A fitted model's guesses for materials that may not exist:

When CoO2 (space group Pbcn) is calculated with ML-r²SCAN, quasi-harmonic to first order, the mean linear thermal expansion at 300 K by r2SCAN is 6 10⁻⁶/K.
We ran ML-r2SCAN meta-GGA on Cu2ScTe3 (space group C2/m) and found that its mean linear thermal expansion at 300 K is 14 ppm/K.
We ran ML-r²SCAN+rVV10, quasi-harmonic to first order on SrMgSn3 (space group I4mm) and found that its mean linear thermal expansion at 300 K by r2SCAN is 19 10⁻⁶/K.
When RuMo3Be8 (space group P2_1/m) is calculated with ML-r²SCAN, quasi-harmonic to first order, the mean linear thermal expansion at 300 K by r2SCAN is 7 10⁻⁶/K.